Machine-learning estimates, not calculations

Formula	Method	Remark	Ideal work of separation [J m-2]
Fd-3m NdMg2(100) on Pm-3m AuZn(110)	ML-predicted r²SCAN+rVV10	-	2.3
I4/mmm Dy2O2Te(101) on R-3m YOF(0001)	ML-predicted r²SCAN+rVV10	-	0.6
hexagonal Co (0001)/Sr (10-11) interface	ML-predicted r²SCAN+rVV10	-	2.2
MgPd (110)/AgCd2GaS4 (100) interface	ML-predicted r²SCAN+rVV10	this method failed a lab check: work of separation	1.3
Sb(0001) on ZrSi2(001) (C49 structure)	ML-predicted r²SCAN+rVV10	this method has passed no lab check, and failed one on pairs that react	0.8
Im-3m W(110) on Pbcn Mo2C(111)	ML-predicted r²SCAN+rVV10	-	5
LaMg (110)/KErTe2 (10-14) interface	ML-predicted r²SCAN+rVV10	this method failed a lab check: work of separation	1
P (010)/PbSe (100) interface	ML-predicted r²SCAN+rVV10	-	0.4
Pa-3 PdSb2(100) on Cmcm TaB(010)	ML-predicted r²SCAN+rVV10	-	3.1
Ga (001)/TiP2S6 (100) interface	ML-predicted r²SCAN+rVV10	this method failed a lab check: work of separation	0.4
Zr2Si (101)/AgAlSe2 (101) interface	ML-predicted r²SCAN+rVV10	this method failed a lab check: work of separation	2
TmTl (110)/Ba4As2O (101) interface	ML-predicted r²SCAN+rVV10	this method failed a lab check: work of separation	1.1